Neither calculated nor measured, every value below is a machine-learned model's estimate of what the named method would find. Some random noise has been added.

With exchange and correlation described by ML-predicted r2SCAN, the bulk-to-interface transfer energy (dopant energy at the best interface site minus that in the semiconductor) for S on a host lattice site placed at the BaGe (relaxed from COD 2311050)-on-Si(001) interface (remark: an idealized interface) is -2.66 eV.
For one N atom in an interstitial position trapped at an empty As lattice site in AlAs (F-43m) (remark: all defects neutral), the ML-predicted HSE06 pair binding energy is 5.1 eV.
Going by ML-predicted r2SCAN, the segregation energy per dopant atom for Sn substituting for Ge at the plane of contact between PtGe2 (CaCl2 type) and Ge(001) (remark: an idealized interface) should be -0.64 eV.
[ML-predicted HSE06] The overall cluster binding energy (all species neutral, positive when more stable than the fully separated parts) for the SnTe3V cluster in Si (Fd-3m) is about 8.9 eV.
For a system consisting of TiAl(101) in contact with β-YF3-type YF3(010) across an interface containing 9.0 Ti atoms per square nanometre (remark: this method failed a lab check: a work of adhesion's change between two substrates), the ML-predicted r2SCAN+rVV10 relaxed separation energy per unit area is 0.9 J/m².
For Ge (Fd-3m) containing vanadium at an interstitial site attached to a cluster of three B substituted next to a vacancy, we find the ML-predicted HSE06 interstitial binding energy (relative to the existing neutral cluster and a distant neutral interstitial, positive if bound) to be 4.53 eV.
The film-substrate work of separation (including relaxation, with the impurity remaining on the surface where it is more stable) for an overlayer of TiN(001) on Ti-ended 211 MAX-type Ti2AlC(0001) with 0.59 ML of Al at the buried interface (remark: not checked against measurements), according to ML-predicted r2SCAN, is 1.00 J/m2.
For a system consisting of the interface between CuAu(101) and Li3PO4(110) (lithiophosphate structure) containing 3/4 ML of H (remark: not checked against measurements), the ML-predicted r2SCAN work of separation (relaxed, with the impurity staying on whichever surface gives the lower energy) is about 0.1 J/m².
If ML-predicted r2SCAN+rVV10 is used for W(110) on B-type pentoxide-type Nb2O5(110) with 1.4e15 atoms/cm² of C between them (remark: this method failed a lab check: a work of adhesion's change between two substrates), the resulting interfacial work of separation (both surfaces relaxed, impurity retained by the one that binds it more strongly) is 0.6 J/m².
The ML-predicted HSE06 value of the pair stabilization energy (energy saved by combining two neutral defects into a neutral complex) for the first-neighbour pair formed by the V_Ti defect and Mo at a site normally held by Ti in tetragonal SrTiO3 is about 2.68 eV.
The ML-predicted HSE06 number for the pair dissociation energy (energy needed to split the neutral pair into isolated neutral defects) of a single Zr interstitial with Pt on the Ge sublattice as its nearest neighbour in Ge (Fd-3m) is 1.7 eV.
ML-predicted HSE06 puts the binding energy (neutral pair relative to its separate neutral parts, positive if bound) for a pair of adjacent defects in SiGe (F-43m) comprising one F atom in an interstitial position and substitutional Na on the Ge site at about 2.58 eV.
The defect-pair binding energy (all species neutral, positive for attraction) for one Mn atom in place of a host Ge atom adjacent to one Zr atom in place of a host Ge atom in SiGe, ordered as zinc blende (the real alloy is random), according to ML-predicted HSE06, is 1.4 eV.
At the ML-predicted HSE06 level, the neutral-pair binding energy (positive when the pair is more stable than its separate neutral parts) for Ru occupying one Ce site as a nearest neighbour of Fe at an interstitial site in fluorite CeO2 is 4.0 eV.
